Learned estimates of DFT results for real and hypothetical materials (not calculations).

* triclinic C<sub>6</sub>H<sub>6</sub>FEu (P-1, triclinic): ML-r2SCAN+rVV10 E<sub>form</sub> -0.46 eV/atom
* Ba2MnCu4Sn2S8 (Cc), at 300 K: ML-r2SCAN+rVV10 monoisotopic lattice thermal conductivity 0.95 W/mK
* orthorhombic HfSi<sub>2</sub> (Pnma, orthorhombic), Hf_Si + Si_Hf antisite pair, charge: 0: ML-r²SCAN defect formation energy E<sub>form</sub> of a closely spaced antisite pair 3.37 eV
* a-Al<sub>0.54</sub>Si<sub>0.33</sub>Y<sub>0.13</sub>O<sub>1.66</sub>: ML-HSE (remark: a learned potential made the glass) estimated electronic gap counting tail states 5.57 eV
* orthorhombic Rb<sub>2</sub>FrAlAs<sub>2</sub> (Pmma, orthorhombic): ML-HSE06+D3 estimated band gap E<sub>g</sub> 0.95 eV
* amorphous Ni66Hf21La13 oxide: ML-r2SCAN+rVV10 (remark: a learned potential made the glass) formation energy relative to the pure elements -2.50 eV/atom
* orthorhombic Ca<sub>3</sub>IF<sub>5</sub> (Cmmm, orthorhombic): ML-HSE estimated band gap E<sub>g</sub> 5.15 eV
* Li8HfW6N12 (C2/m): ML-r²SCAN E<sub>form</sub> -0.96 eV/atom
* Al2SnO4 (Ama2), Cl on O's site: an ML model of the study of a defect (r2SCAN, against HSE06's band edges, with one trapped carrier's self-interaction removed) (remark: further charges may be stable) defect formation energy at mid-gap under the most favorable growth conditions 1.54 eV
* orthorhombic HfRhBa (Imma, orthorhombic): ML-r²SCAN estimated band gap E<sub>g</sub> 0.00 eV
* hexagonal PbI<sub>2</sub> (0001)/orthorhombic TiSi (001): ML-r2SCAN+rVV10 (remark: this method failed a lab check) work per unit area to separate the interface into two free surfaces 0.42 J/m^2
* K6O(AsO4)Cl (F-43m): ML-r²SCAN conduction-band effective mass 0.51 m0
* monolayer Sb2Te3 on Sn(100): ML-r2SCAN+rVV10 with HSE06 band edges (remark: this method failed a lab check) n-type Schottky barrier -0.14 eV
* KNbO<sub>3</sub>–Ba<sub>0.5</sub>Sr<sub>0.5</sub>HfO<sub>3</sub> heterointerface grown on BiScO<sub>3</sub>(001): an ML model of a dielectric-dependent hybrid+SOC (remark: this method failed a lab check) valence band lineup (KNbO<sub>3</sub> measured from Ba<sub>0.5</sub>Sr<sub>0.5</sub>HfO<sub>3</sub>) 0.53 eV
* P-3m1 MgCl2(0001) on I41/a BaWO4(112): ML-r2SCAN+rVV10 with HSE06 band edges valence band lineup (MgCl<sub>2</sub> measured from BaWO<sub>4</sub>) -0.87 eV
* amorphous B75Ta25 oxide: ML-r2SCAN with HSE06's shift (remark: a learned potential made the glass; this method failed a lab check) estimated Tauc optical gap 5.24 eV
* cubic CsBeAl<sub>4</sub>As<sub>5</sub> (Fm-3m, cubic), temperature: 300: ML-r2SCAN+rVV10 direction-averaged phonon thermal conductivity of the isotopically pure crystal at 300 K from the Boltzmann transport equation with r2SCAN 5.2 W/mK
* amorphous Si0.41Al0.27B0.18Zr0.14Ox: ML-r2SCAN+rVV10 (remark: a learned potential made the glass) formation energy relative to the pure elements -3.02 eV/atom
* monoclinic Sr<sub>3</sub>OS<sub>2</sub> (C2/c, monoclinic): ML-r²SCAN average linear thermal expansion coefficient at 300 K 13.5 ×10⁻⁶ K⁻¹
* β-Al<sub>0.25</sub>In<sub>0.25</sub>Ga<sub>1.5</sub>O<sub>3</sub>–β-AlIn<sub>0.25</sub>Ga<sub>0.75</sub>O<sub>3</sub> heterointerface grown on β-Ga<sub>2</sub>O<sub>3</sub>(001): an ML model of a dielectric-dependent hybrid+SOC (remark: this method failed a lab check) valence band lineup (β-Al<sub>0.25</sub>In<sub>0.25</sub>Ga<sub>1.5</sub>O<sub>3</sub> measured from β-AlIn<sub>0.25</sub>Ga<sub>0.75</sub>O<sub>3</sub>) 0.15 eV
* AlAs–In<sub>0.875</sub>Ga<sub>0.125</sub>As heterointerface grown on In<sub>0.375</sub>Ga<sub>0.625</sub>As(001): ML-HSE06+SOC (remark: this method failed a lab check) conduction band lineup (In<sub>0.875</sub>Ga<sub>0.125</sub>As measured from AlAs) -0.76 eV
* orthorhombic LaPdAg (Cmcm, orthorhombic): ML-r²SCAN ω<sub>p</sub> 3.75 eV
* AgAlP2S6 (Pbca): ML-r2SCAN+rVV10 effective mass of a hole (m*<sub>h</sub>) 2.38 m0
* In0.875Ga0.125As0.8125P0.1875/In0.5Al0.5As on InP(001): ML-HSE06+SOC (remark: this method failed a lab check) valence band lineup (In<sub>0.875</sub>Ga<sub>0.125</sub>As<sub>0.8125</sub>P<sub>0.1875</sub> measured from In<sub>0.5</sub>Al<sub>0.5</sub>As) 0.28 eV